ML estimates

Formula & Theory & Remark & Result \\
\hline
Ta$_{0.9}$Be$_{0.1}$O$_{2.01}$N$_{0.22}$/single-layer WS$_{2}$ gate stack & ML-r²SCAN with hybrid band edges & a learned potential made the glass; this method failed a lab check & conduction band offset (Ta$_{0.9}$Be$_{0.1}$O$_{2.01}$N$_{0.22}$ relative to WS$_{2}$) 0.58 eV \\
amorphous Zr0.9Er0.1O1.67N0.19 on Si & ML-r²SCAN with hybrid band edges, after melting in r²SCAN & this method failed a lab check; 4f levels left out & conduction band offset (Zr$_{0.9}$Er$_{0.1}$O$_{1.67}$N$_{0.19}$ relative to Si) 0.97 eV \\